Task: estimate the ML-DFT-r2SCAN result for a (001)-oriented Sr₂SiO₄ surface in P2₁/m.
Answer: surface energy 0.6 J/m²